crystal	symmetry	functional	electronic part of the relative permittivity (ε_el)
C22H20N2O8	P-1	ML-r2SCANh	2.93
GeO4Ti	I4_1md, no. 109	ML-HSE	4.98